Estimates for ideal, clean interfaces

crystal; method; remark; separation work [J m⁻²]
rhombohedral TiNb₃O₆(101̄1)/cubic PrN(100) interface; ML-r²SCAN+rVV10; -; 1.11
defect chalcopyrite ZnAl₂Se₄(100)/tetragonal ZnSiAs₂(100) interface; ML-r²SCAN+rVV10; -; 0.83
orthorhombic TlAgTe(001)/hexagonal BN(0001) interface; ML-r²SCAN+rVV10; -; 0.25
tetragonal MoO₂(101)/rutile RuO₂(100) interface; ML-r²SCAN+rVV10; -; 1.82
C2/c NdB3O6(10-1) on Fm-3m CaS(100); ML-r²SCAN+rVV10; -; 0.6
trigonal Ti₃O(101̄1)/hexagonal SrAs(101̄0) interface; ML-r²SCAN+rVV10; this method failed a lab check: work of separation; 2.33
tetragonal Ba₂CaWO₆(001)/cubic ZnGa₂O₄(100) interface; ML-r²SCAN+rVV10; -; 2.08
R-3m HgIn(10-14) on R-3m Sb2Te2Se(0001); ML-r²SCAN+rVV10; this method failed a lab check: work of separation; 0.49